Output of a DFT surrogate.

[ML-r²SCAN] C14H15N3OS in P21: r2SCAN high-frequency relative permittivity = 2.98
[ML-RPBE] (110)-oriented Al2MnPdSc surface in P4_2/mnm, no. 136: adsorption energy of COOH calculated with the RPBE functional = -1.53 eV
[ML-TASK] Cs3Hf2N9Zr4 in C2/c, no. 15: estimated VBM–CBM gap = 2.10 eV
[ML-r²SCAN] LiSi23O48 in P3m1: incompressibility = 57 GPa
[ML-r²SCAN] V2CrB2 in P4/mbm: shear modulus = 235 GPa
[ML-r2SCAN+rVV10] AlAs24Ga2In21 in R3, no. 146: shear modulus = 29.1 GPa
[ML-r2SCAN with HSE06 band edges] Ti5Sn3 on Si(001) (remark: this method failed a lab check): barrier height ΦBn = 0.34 eV
[ML-r²SCAN] CsRb3Ta9Nb3O32 in P21/m: r2SCAN high-frequency relative permittivity = 4.07
[ML-r²SCAN] Ag4AsCa2Sb3 in P-6m2, no. 187: plasma energy = 3.06 eV
[ML-r²SCAN] Hf3Cr electrode on a-ZrO2, with 4.5 interfacial O atoms per nm² (remark: a learned potential made the glass): ideal work of separation with unrelaxed surfaces = 3.97 J m-2
[ML-r²SCAN] Zr-doped Al at 650 K: grain boundary segregation free energy = -0.43 eV
[ML-rev-vdW-DF2] Cs19H12S5Y in P-3m1, no. 164: estimated VBM–CBM gap = 2.21 eV